Estimated by a model fitted to DFT

crystal & symmetry & case & theory & remark & result \\
\hline
monoclinic ZrO2 & P21/c & Ba on Zr's site next to Nb on Zr's site & surrogate HSE06 hybrid DFT & shallow levels aren't counted & trap level Et − Ev (−/2−) 4.23 eV \\
zinc-blende GaAs & F-43m & Ba on Ga's site next to O on As's site & estimated HSE06 hybrid DFT & - & binding energy for Fermi level in the middle of the gap (positive if bound) 1.84 eV \\
orthorhombic yttrium fluoride & Pnma, orthorhombic & Co_i diffusion, q = +3 & ML-estimated r2SCAN meta-GGA & - & migration barrier 1.99 eV \\
zinc-blende SiGe & F-43m & N on Si's site next to P on Si's site, an ordered alloy & ML-HSE06 hybrid DFT & shallow levels aren't counted & trap level Et − Ev (+/0) 0.35 eV \\
rutile titanium dioxide & P4_2/mnm, tetragonal & diffusion of titanium-site iron via titanium vacancies, q = 0 & estimated r2SCAN meta-GGA & - & migration barrier 1.91 eV \\
α-quartz silica & P3_221, trigonal & (Be_i–C_Si) defect complex & surrogate HSE06 hybrid DFT & - & binding energy for C_Si^0 + Be_i^2+ → (C_Si-Be_i)^2+ (positive if bound) 0.95 eV \\
monoclinic HfO2 & P21/c & interstitial N next to interstitial Na & surrogate HSE06 hybrid DFT & - & binding energy for N_i^- + Na_i^+ → (N_i-Na_i)^0 (positive if bound) 0.59 eV \\
aluminum nitride & - & (Br_N–Be_Al) defect complex & estimated HSE06 hybrid DFT & - & binding energy for Fermi level in the middle of the gap (positive if bound) 2.25 eV \\
rhombohedral lanthanum aluminate & R-3c, rhombohedral & (Si_La–Mg_La) defect complex & ML-predicted HSE06 hybrid DFT & shallow levels aren't counted & trap depth Ec − Et (+/0) 4.85 eV \\
silicon & - & (Na_i–Be_i) defect complex & ML-estimated HSE06 hybrid DFT & - & binding energy for neutral defects (positive if bound) 0.41 eV \\
4H-silicon carbide & - & (Mn_i–O_C) defect complex & ML-HSE06 hybrid DFT & - & binding energy for O_C^+ + Mn_i^0 → (O_C-Mn_i)^+ (positive if bound) 1.79 eV \\
carbon & Fd-3m, cubic & (K_i–S_C) defect complex & ML-estimated HSE06 hybrid DFT & - & binding energy for S_C^+ + K_i^+ → (S_C-K_i)^2+ (positive if bound) -0.78 eV \\
bixbyite indium oxide & - & (P_O–N_O) defect complex & ML-predicted HSE06 hybrid DFT & - & binding energy for N_O^- + P_O^3+ → (N_O-P_O)^2+ (positive if bound) 2.93 eV \\
gallium nitride & - & (Cr_i–C_N) defect complex & estimated HSE06 hybrid DFT & shallow levels aren't counted & trap level Et − Ev (3+/2+) 0.19 eV \\
Al2O3 & R-3c & Ge migration by the interstitial mechanism, corundum, charge +2 & estimated r2SCAN meta-GGA & - & migration barrier 2.51 eV \\
cubic yttrium oxide & Ia-3, cubic & (Li_i–Si_Y) defect complex & estimated HSE06 hybrid DFT & - & binding energy for Si_Y^2+ + Li_i^+ → (Si_Y-Li_i)^3+ (positive if bound) 0.17 eV \\
CdTe & F-43m & Co migration by the interstitial mechanism, zinc-blende, charge +2 & ML-r2SCAN meta-GGA & - & migration barrier 0.49 eV \\
aluminum arsenide & - & W_i diffusion, q = 0 & surrogate r2SCAN meta-GGA & - & migration barrier 1.53 eV \\
GaP & F-43m & Co migration by the interstitial mechanism, zinc-blende, charge 0 & estimated r2SCAN meta-GGA & - & migration barrier 0.39 eV \\
cassiterite (tin dioxide) & - & (Cr_i–Ti_Sn) defect complex & ML-estimated HSE06 hybrid DFT & - & binding energy for Ti_Sn^0 + Cr_i^3+ → (Ti_Sn-Cr_i)^3+ (positive if bound) 0.5 eV \\
α-quartz germanium dioxide & - & (Cl_i–Te_O) defect complex & ML-estimated HSE06 hybrid DFT & - & binding energy for neutral defects (positive if bound) 0.75 eV \\
A-type lanthanum oxide & - & (Sr_La–I_O) defect complex & surrogate HSE06 hybrid DFT & shallow levels aren't counted & trap level Et − Ev (4+/2+) 0.56 eV \\
IGZO & P2/m, monoclinic & (Ti_Zn–Ta_In) defect complex, long-range-ordered alloy & ML-predicted HSE06 hybrid DFT & - & binding energy for Ta_In^2+ + Ti_Zn^2+ → (Ta_In-Ti_Zn)^4+ (positive if bound) -0.92 eV \\
beta-Si3N4 & P63/m & C on Si's site next to Sb on Si's site & estimated HSE06 hybrid DFT & - & binding energy for C_Si^2- + Sb_Si^3- → (C_Si-Sb_Si)^5- (positive if bound) 0.13 eV \\
zinc oxide & - & (Zn_i–Y_Zn) defect complex & ML-HSE06 hybrid DFT & - & binding energy for Fermi level at the valence band maximum (positive if bound) -0.9 eV \\
fluorite calcium fluoride & - & (H_i–Sb_Ca) defect complex & estimated HSE06 hybrid DFT & - & binding energy for Sb_Ca^3- + H_i^- → (Sb_Ca-H_i)^4- (positive if bound) -0.45 eV \\
indium phosphide & - & (Cu_i–C_P) defect complex & ML-HSE06 hybrid DFT & - & binding energy for C_P^- + Cu_i^+ → (C_P-Cu_i)^0 (positive if bound) 0.58 eV \\
wurtzite BeO & P63mc & F on O's site next to La on Be's site & ML-predicted HSE06 hybrid DFT & - & binding energy for F_O^+ + La_Be^+ → (F_O-La_Be)^2+ (positive if bound) -0.21 eV \\
CuAu-type GaInAs2 & - & (C_i–Li_In) defect complex, long-range-ordered alloy & ML-HSE06 hybrid DFT & - & binding energy for Fermi level at the conduction band minimum (positive if bound) 1.41 eV \\
C54 titanium disilicide & Fddd, orthorhombic & diffusion of silicon-site oxygen via silicon vacancies & ML-r2SCAN meta-GGA & - & migration barrier 1.2 eV \\
Si2N2O & Cmc21 & Li on Si's site next to S on O's site & ML-estimated HSE06 hybrid DFT & shallow levels aren't counted & trap level Et − Ev (3+/2+) 0.81 eV \\
Ni & Fm-3m & P migration by the vacancy mechanism, fcc, on Ni's site, paired with a vacancy of Ni & ML-r2SCAN meta-GGA & - & migration barrier 1.19 eV \\